Approximate values from a learned model for real and hypothetical materials

According to ML-DFT (r2SCAN), Mg2Ni3O8 [R-3m] (at 300 K) has a lattice contribution to thermal conductivity in the isotopically pure limit of 34 W/mK.
According to ML-r2SCAN+rVV10, In2Mg5S8 [P-3m1] (300 K) has a lattice contribution to thermal conductivity in the isotopically pure limit of 4.9 W/mK.
According to ML-DFT (r2SCAN), Ca2Mg6In3 [P-62m] has a bulk modulus K of 36.1 GPa.
According to ML-DFT (r2SCAN), Ge3As4O12 [I-43d] has an εs of 7.4.
According to ML-r2SCAN with hybrid band edges, amorphous Hf0.7Zr0.3O2 on monolayer MoSe2 (remark: a learned potential made the glass; this method failed a lab check) has a conduction band offset ΔEc (positive if lower in MoSe2) of 1.74 eV.
At the ML-r2SCAN+U level, SnCr2TeO8 [Cmmm] shows an electron effective mass of 0.60 mₑ.
At the ML-r2SCAN+rVV10 level, a (11-1) slab of GeSe2O6 [R-3] shows an ionization energy of 7.20 eV.
At the ML-r2SCAN on a learned potential's paths level, diffusion of interstitial silver in AlZn2AgTe4 [I-42m] (ion charge: 1, path: the easiest) shows an E_mig of 0.18 eV.
At the ML-r2SCAN+rVV10 with HSE06 band edges level, Mg(0001) on top of α-cristobalite-structured SiO2(111) shows an electron injection barrier of 3.54 eV.
According to ML-r2SCAN+rVV10, amorphous Zr-H-N (42 at.% H and 7 at.% N, balance Zr, ρ = 2.156 g/cm³) (remark: a learned potential made the glass) has a Young's modulus of 114 GPa.
At the ML-DFT (r2SCAN) level, Au at infinite dilution in face-centered cubic elemental rhodium shows an enthalpy of solution from the pure element of 0.79 eV.
According to ML-hybrid DFT (HSE06), a (11-20) slab of MoAl6O12 [R-3] (from the bulk band edges) has an ionization energy of 7.44 eV.
According to ML-DFT (r2SCAN), the Pd/InP(110) interface has an interface energy of -2.11 J/m².
According to ML-hybrid DFT (HSE06), Na3MgZrNb3W4O24 [Pmm2] has a predicted bandgap energy of 3.20 eV.
At the ML-r2SCAN+rVV10 level, CrGa2S7 in bilayer form (remark: this method failed a lab check) shows an interfacial work of separation of 0.295 J/m².
According to ML-r2SCAN+rVV10 with HSE06 band edges, the Se_Pd defect in PdCdSe2 [Cm] (defect formation energy minimized over growth conditions) (remark: further charges may be stable) has a formation energy ΔEf with the Fermi level at the center of the bandgap of 1.20 eV.
At the ML-DFT (r2SCAN) level, Sc3ZrCu2 [Aem2] shows an electrical resistivity at 300 K of 108 micro-ohm cm.
According to ML-DFT (r2SCAN), a (103) slab of YAc4Pb11O16 [I4/mmm] has a surface energy γ of 0.44 J/m².
According to ML-HSE06 + spin-orbit coupling, the InGaAs (In fraction 0.75)–CdMgS (Cd fraction 0.4375) heterointerface on GaAs(110) (remark: this method failed a lab check) has a valence band offset ΔEv (positive if lower in Cd0.4375Mg0.5625S) of 2.20 eV.
At the ML-r2SCAN+rVV10 level, amorphous Al53Hf35P7Ta5 oxide (remark: a learned potential made the glass) shows a Young's modulus of 139 GPa.
According to ML-r2SCAN+rVV10 with HSE06 band edges, RbHoSe2(10-14) with an InAs(110) overlayer (remark: 4f levels left out) has a valence band offset ΔEv (positive if lower in RbHoSe2) of 0.69 eV.
According to ML-DFT (r2SCAN), the (100) surface of Pa5GaP2 [I4/mcm] has a work function of 3.30 eV.
According to ML-HSE06 + spin-orbit coupling, In0.5625Ga0.4375As0.125P0.875/In0.5625Al0.4375As0.6875P0.3125 on Ge(001) (remark: this method failed a lab check) has a valence band offset ΔEv (positive if lower in In0.5625Al0.4375As0.6875P0.3125) of -0.14 eV.
At the ML-hybrid DFT (HSE06) level, Pb8O13As2 [C2/m] shows a predicted bandgap energy of 3.25 eV.